ML-r2SCAN+rVV10 predicts that bismuth(0001) in contact with lanthanum scandate (100) (orthorhombic perovskite type) (remark: this method failed a lab check) has a work of separation W_sep of 0.40 J/m².
ML-r2SCAN+rVV10 gives AgMg(110) in contact with PdCoO2(01−12) (delafossite type) (remark: this method failed a lab check) a work of separation W_sep of 2.25 J/m².
ML-r2SCAN+rVV10 gives Na(110) on SrSnO3(001) (orthorhombic perovskite structure) (remark: this method failed a lab check) a work of separation W_sep of 1.45 J/m².
ML-r2SCAN+rVV10 gives thallium(0001) in contact with indium tantalate (−111) (wolframite type) (remark: this method failed a lab check) a work of separation W_sep of 0.63 J/m².
ML-r2SCAN+rVV10 gives Bi(0001) on YAlO3(001) (orthorhombic perovskite structure) (remark: this method failed a lab check) a work of separation W_sep of 0.40 J/m².
ML-r2SCAN+rVV10 gives Al(001) on SrO(001) (rock salt structure) (remark: this method failed a lab check) a work of separation W_sep of 0.97 J/m².
ML-r2SCAN+rVV10 gives magnesium(0001) in contact with calcium oxide (110) (rock salt type) (remark: this method failed a lab check) a work of separation W_sep of 1.27 J/m².
ML-r2SCAN+rVV10 gives antimony(0001) in contact with rhenium diboride (10−10) (rhenium diboride type) (remark: this method failed a lab check) a work of separation W_sep of 1.68 J/m².
ML-r2SCAN+rVV10 predicts that nickel(001) in contact with palladium silicide (0001) (Fe2P type) (remark: this method failed a lab check) has a work of separation W_sep of 3.56 J/m².
ML-r2SCAN+rVV10 gives iridium(001) in contact with vanadium carbide (110) (rock salt type) (remark: this method failed a lab check) a work of separation W_sep of 5.56 J/m².
ML-r2SCAN+rVV10 gives aluminum(001) in contact with gallium phosphate (01−12) (berlinite type) (remark: this method failed a lab check) a work of separation W_sep of 0.96 J/m².
ML-r2SCAN+rVV10 gives lead(111) in contact with N-terminated tantalum nitride (10−12) (tungsten carbide structure) (remark: this method failed a lab check) a work of separation W_sep of 0.90 J/m².